# Neural-network predictions for real and hypothetical materials (not first-principles results)

| Compound | Space group | System | Theory | Remark | Result |
|---|---|---|---|---|---|
| Ta₄GeN₂ | No. 63 | - | ML-r²SCAN | - | plasma frequency 3.47 eV |
| ScSb8Se4S7 | P-6m2 | - | ML-PBEsol | - | bulk modulus B 30.1 GPa |
| amorphous Ti49Cu41Mo10 | - | - | ML-r²SCAN | a learned potential made the glass | gravimetric density 6.66 g cm⁻³ |
| WCaSr₂O₆ | No. 59 | - | ML-r²SCAN | - | estimated E_gap 3.39 eV |
| AlSb | P63mc | - | ML-r²SCAN | - | static dielectric constant κ 11.6 |
| PuLi₅S₅ | No. 148 | - | ML-HSE06 | - | estimated E_gap 1.62 eV |
| YAgCsCl₅ | No. 14 | - | ML-r2SCAN+rVV10 | - | effective mass of holes 5.5 mₑ |
| β-Al0.25In0.25Ga1.5O3/β-AlGaO3 on β-Al0.5In0.5GaO3(010) | - | - | an ML model of a dielectric-dependent hybrid + spin-orbit coupling | this method failed a lab check | conduction band offset ΔE_c (positive if lower in β-Al₀.₂₅In₀.₂₅Ga₁.₅O₃) 0.96 eV |
| MnTi₆As (211) | No. 200 | - | ML-RPBE | - | O adsorption energy (RPBE) -3.18 eV |
| Mg2P2Se6 | R-3 | N on P's site | an ML model of the study of a defect (r2SCAN+rVV10, against HSE06's band edges) | further charges may be stable | energy of formation of the defect with the Fermi energy at the gap centre, in the growth limit that favours it 2.53 eV |
| Ti2CrB2 | Cmmm | (221) surface | ML-r²SCAN | - | work function 4.33 eV |
| SrTeSe₂ | No. 6 | fluorine at the selenium position, under the most favorable growth conditions for the defect | ML-r2SCAN+rVV10 with HSE06 band edges | further charges may be stable | defect formation energy at mid-gap 1.30 eV |
| La2PdGa10 | I4/mmm | Ga migration by the interstitial mechanism, path: the easiest | ML-r2SCAN on a learned potential's paths | - | migration barrier E_m 0.46 eV |
| cubic MgSe (100) on a M-LiTa₃O₈ (110) substrate | - | - | ML-r2SCAN+rVV10 with HSE06 band edges | - | valence band offset ΔE_v (positive if lower in LiTa₃O₈) 3.23 eV |
| amorphous Ta87Hf8Ga5 oxide | - | - | ML-r²SCAN | a learned potential made the glass | low-frequency dielectric constant 18.1 |
| C₈H₃Br₃F₂O₂ | No. 69 | - | ML-r2SCAN+rVV10 | - | effective mass of holes 3.9 mₑ |
| NiSb/In₂AsP (001) stack | - | - | ML-r²SCAN | - | interfacial energy γ 0.80 J m⁻² |
| bcc W (110)/pyrite-type RuTe₂ (100) stack | - | - | ML-r2SCAN+rVV10 with HSE06 band edges | this method failed a lab check | Schottky barrier to the conduction band -0.45 eV |
| TaWSe4 | P2/m | (100) surface | ML-r2SCAN+rVV10 | - | surface energy σ 0.17 J m⁻² |
| CaGe/CdSe (0001) stack | - | - | ML-r²SCAN | - | interfacial energy γ -1.70 J m⁻² |
| BiZn₂O₆Sb | No. 63 | neutral zinc vacancy defect, Zn-rich conditions | ML-r²SCAN | - | ΔE_f 5.72 eV |
| Cd₃Sr–Al₂O₃ interface | - | - | ML-r²SCAN | a learned potential made the glass; this method failed a lab check | eWF 3.37 eV |
| TlZnLaSr | No. 216 | - | ML-r²SCAN | - | bulk modulus B 39.5 GPa |
| SrLa4In5 | P4/mmm | - | ML-r²SCAN | - | estimated E_gap 0.00 eV |
| SrYSc4Ti9B2S10 | I-4 | - | ML-PBEsol | - | bulk modulus B 114 GPa |
| Al₃ScN₄ | No. 8 | zirconium at the scandium position | ML-HSE06 | further charges may be stable | (0/+1) defect level above the top of the valence band 4.34 eV |
| P₂O₃ | No. 4 | - | ML-r2SCAN+D4 | without LO-TO splitting | highest Γ-point phonon frequency 1067 cm⁻¹ |
| ML Bi₂Se₃ in contact with Nb (110) | - | - | ML-r2SCAN+rVV10 | - | energy per unit area to separate the interface into unrelaxed slabs 5.31 J m⁻² |
| SnGe₂S₃ | No. 31 | tin vacancy defect, under the most favorable growth conditions for the defect | ML-r2SCAN+rVV10 with HSE06 band edges | further charges may be stable | defect formation energy at mid-gap 0.19 eV |
| ZrF₄ | No. 14 | - | ML-r²SCAN | without LO-TO splitting | highest Γ-point phonon frequency 647 cm⁻¹ |
| junction between In₀.₈₇₅Ga₀.₁₂₅As₀.₂₅P₀.₇₅ and In₀.₆₂₅Ga₀.₃₇₅As₀.₅₆₂₅Sb₀.₄₃₇₅ grown on InP(001) | - | - | ML-HSE06 + spin-orbit coupling | this method failed a lab check | valence band offset ΔE_v (positive if lower in In₀.₆₂₅Ga₀.₃₇₅As₀.₅₆₂₅Sb₀.₄₃₇₅) -0.85 eV |
| MgB₂ZnTi₂O₉ | No. 14 | - | ML-HSE06 | - | electronic contribution to the dielectric constant 4.08 |